These calculated values have been blurred a little, so none is exact.

Note on a native F interstitial next to a Ca vacancy in fluorite CaF2 (remark: v_Ca–F_i(-3) may not be converged): (-3/-2) level relative to the valence band maximum with approximate PBE0 is about 3.70 eV.
Question: For substitutional N on the O site next to substitutional Hf on the Al site in sapphire (Al2O3), what is the (-2/-1) level relative to the valence band maximum in approximate r2SCAN? Answer: about 6.68 eV.
Property: (-1/0) level relative to the valence band maximum; system: H in an interstitial position next to an Al vacancy in zinc blende AlAs (F-43m) (remark: v_Al–H_i can rearrange into a lower defect); approximate HSE06 value: 0.7 eV.
As for an Al vacancy next to substitutional Mg on the Al site in theta-Al2O3 (remark: Mg_Al–v_Al(-3) may not be converged; Mg_Al–v_Al(-4) may not be converged; Mg_Al–v_Al can rearrange into a lower defect), the (-4/-3) level relative to the valence band maximum with approximate r2SCAN comes out at 2.2 eV.
With approximate r2SCAN, the (-2/0) level relative to the valence band maximum for a Ga vacancy next to substitutional Cd on the Ga site in wurtzite GaN (remark: Cd_Ga–v_Ga(0) can rearrange into a lower defect; the host may rearrange around Cd_Ga–v_Ga(0); Cd_Ga–v_Ga can rearrange into a lower defect) is 0.9 eV.
The table lists the approximate HSE06 (-1/0) level relative to the valence band maximum for a vacancy of S next to a vacancy of W in 2H-WS2 (P63/mmc) (remark: a lower state of v_S–v_W(-1) may be missing) as about 0.26 eV.
According to approximate r2SCAN, the (-2/-1) level relative to the valence band maximum for substitutional P on the Se site next to substitutional N on the Se site in 2H-WSe2 (remark: N_Se–P_Se(-2) has its parts in two layers) equals 0.18 eV.
For the (+2/+3) level relative to the valence band maximum for substitutional Zr on the Al site next to substitutional La on the Al site in α-Al2O3 (R-3c), the approximate r2SCAN value is -0.1 eV.
The approximate HSE06 functional places the (+1/+2) level relative to the valence band maximum for substitutional Si on the Zr site next to substitutional La on the Zr site in monoclinic ZrO2 (P2_1/c) (remark: the host may rearrange around La_Zr–Si_Zr(+1); the host may rearrange around La_Zr–Si_Zr(+2)) at about 0.5 eV.
With exchange and correlation described by approximate HSE06, the (+1/+2) level relative to the valence band maximum for substitutional Sc on the Hf site next to substitutional C on the O site in HfZrO4 (Pc, atomically ordered alloy) is about 3.1 eV.
Turning to substitutional F on the O site next to substitutional C on the Al site in corundum (Al2O3) (remark: C_Al–F_O can rearrange into a lower defect), the approximate PBE0 (0/+1) level relative to the valence band maximum amounts to about 5.2 eV.
